## crystalline Ti3Mo deposited on a-HfO2, with 2 interfacial O atoms per nm²
ML-r²SCAN results
remark: a learned potential made the glass; this method failed a lab check
EWF: 3.6 eV

## YPt deposited on a-ZrO2
ML-r²SCAN results
remark: a learned potential made the glass; this method failed a lab check
EWF: 3.6 eV

## crystalline SnVC2 deposited on a-HfO2
ML-r²SCAN results
remark: a learned potential made the glass; this method failed a lab check
EWF: 4.4 eV

## TcNi deposited on a-HfO2
ML-r²SCAN results
remark: a learned potential made the glass; this method failed a lab check
EWF: 4.3 eV

## YFe deposited on a-Al2O3
ML-r²SCAN results
remark: a learned potential made the glass; this method failed a lab check
EWF: 3.3 eV

## crystalline TcW deposited on a-HfO2, with 2 interfacial O atoms per nm²
ML-r²SCAN results
remark: a learned potential made the glass; this method failed a lab check
EWF: 4.3 eV

## crystalline Ti3Ag deposited on a-SiO2
ML-r²SCAN results
remark: a learned potential made the glass; this method failed a lab check
EWF: 3.8 eV

## Cu3Ni deposited on a-ZrO2
ML-r²SCAN results
remark: a learned potential made the glass; this method failed a lab check
EWF: 4.2 eV

## CdRh on amorphous Al2O3
ML-r²SCAN results
remark: a learned potential made the glass; this method failed a lab check
EWF: 4.0 eV

## Cd3Mo deposited on a-Al2O3
ML-r²SCAN results
remark: a learned potential made the glass; this method failed a lab check
EWF: 3.9 eV

## CrTi deposited on a-Al2O3
ML-r²SCAN results
remark: a learned potential made the glass; this method failed a lab check
EWF: 3.7 eV

## In3Ni on amorphous SiO2
ML-r²SCAN results
remark: a learned potential made the glass; this method failed a lab check
EWF: 4.1 eV

## largely disordered HfTi deposited on a-ZrO2
ML-r²SCAN results
remark: a learned potential made the glass; this method failed a lab check
EWF: 3.6 eV

## Ag3Re on amorphous ZrO2
ML-r²SCAN results
remark: a learned potential made the glass; this method failed a lab check
EWF: 4.1 eV

## Y3Be deposited on a-HfO2
ML-r²SCAN results
remark: a learned potential made the glass; this method failed a lab check
EWF: 3.3 eV

## crystalline Ta3CaC4 deposited on a-Al2O3, with 7 interfacial O atoms per nm²
ML-r²SCAN results
remark: a learned potential made the glass; this method failed a lab check
EWF: 4.0 eV